* Ho3AlSi (Pm-3m), (110) surface: ML-r²SCAN work function 2.6 eV
* film of bcc Li (111) on hexagonal MoS₂ (0001): ML-r²SCAN+rVV10 with HSE06 band edges (remark: this method failed a lab check) electron barrier 0.5 eV